Crystal; Space group; Case; Theory; Conduction-band effective mass [mₑ]
In2Al7As9; No. 185; carriers: electrons; ML-HSE06 with spin-orbit coupling where it matters, over all directions; 0.30